Estimates, from a fitted model

The ML-estimated formation enthalpy of Ti4Al is on the order of -0.21 eV atom⁻¹.
Correction: the ML-estimated energy of formation of Na$_{2}$Zr$_{2}$Se$_{5}$ is -1.49 eV per atom.
The ML-estimated enthalpy of formation of aluminum selenate at room temperature is -1.4 eV/atom.
Input parameters for Na$_{2}$H$_{2}$SO$_{5}$: ML-estimated formation energy = -1.69 eV/atom